Estimates, from a fitted model

For each compound: ML-estimated shear modulus [GPa]; ML-estimated Youngs modulus [GPa]; ML-estimated volume per atom [Å³/atom]
Mn0.1Fe0.9Si2, 123 293 12.46
TbBe2Pd2, 38.2 104 15.24
AgInSb, 17.8 48.9 23.8
GaF2 [P42/mnm], 18.3 46.7 14.20
Hf3AlCO, 111 268 14.65
Er2CoSb0.05Ga7.95, 49.6 128 17.72
Er0.4Tm0.6Al3C3, 121 279 12.39
Ba0.42Ni4Sb11.33Sn0.67, 43.0 110 23.0
FeH3O3, 40.8 104 8.04
Ta0.92Mn0.08Ge0.99, 94 238 16.35
Ta5Si4, 128 324 15.34
FeDyZr, 25.9 70 21.4
Ta0.85Zr0.15C0.99, 219 512 11.18
Cu2GaMn, 42.7 114 13.18
OsNiCr, 150 376 12.34
YGa3, 36.7 96 19.26
LiSrF3, 47.1 111 11.68
hexagonal Si2CS [P63/mmc, hexagonal], 43.0 105 15.37
CsAsO2 (cesium metaarsenite), 9.9 25.6 22.4
Ir0.95C0.05, 209 506 13.87
Ga2Hf3, 75 188 19.39
Bi5O6, 28.9 72 17.36
Ga2Yb4Na10Si3Ge4, 17.6 42.9 24.9
Ba0.42Ni4Sb4.03Sn7.97, 40.3 105 22.5